Estimates for ideal, clean interfaces

According to estimated r²SCAN+rVV10, a bcc Ta(110)/ZrSi2-type HfGe2(010) stack has a work of separation of 4.52 J/m^2.
At the estimated r²SCAN+rVV10 level, an orthorhombic Pt3Ge2(100)/orthorhombic AgCuS(001) stack (remark: this method failed a lab check: work of separation) shows a work of separation of 2.13 J/m^2.
At the estimated r²SCAN+rVV10 level, a tetragonal TaMoN(001)/orthorhombic MgB4(100) stack (remark: this method failed a lab check: work of separation) shows a work of separation of 1.19 J/m^2.
At the estimated r²SCAN+rVV10 level, a tetragonal Pt3Ge(101)/hexagonal MoSe2(0001) stack (remark: this method failed a lab check: work of separation) shows a work of separation of 1.1 J/m^2.
At the estimated r²SCAN+rVV10 level, a CaCu5-type ThIr5(10-10)/triclinic CaGe2O5(10-1) stack (remark: this method failed a lab check: work of separation) shows a work of separation of 2.64 J/m^2.
At the estimated r²SCAN+rVV10 level, a hexagonal Ru(10-11)/tetragonal TaAs(103) stack shows a work of separation of 3.84 J/m^2.
At the estimated r²SCAN+rVV10 level, a C15 NdMg2(111)/SnSe(100) [Pnma] stack (remark: this method failed a lab check: work of separation) shows a work of separation of 1.64 J/m^2.
At the estimated r²SCAN+rVV10 level, a cubic YMg(110)/SiC(110) [F-43m] stack (remark: this method failed a lab check: work of separation) shows a work of separation of 3.23 J/m^2.
According to estimated r²SCAN+rVV10, a cubic HfB12(100)/hexagonal ZrB2(11-20) stack has a work of separation of 4.58 J/m^2.
At the estimated r²SCAN+rVV10 level, an orthorhombic ScSi(010)/cubic Ba3SnO(110) stack shows a work of separation of 0.68 J/m^2.
At the estimated r²SCAN+rVV10 level, Sb(0001) deposited on Ti-terminated Ti5Si3(10−11) (remark: this method has passed no lab check, and failed one on pairs that react) shows a work of separation of 1.88 J/m^2.
According to estimated r²SCAN+rVV10, a cubic TmMg(100)/L21 Co2FeAl(100) stack has a work of separation of 3.64 J/m^2.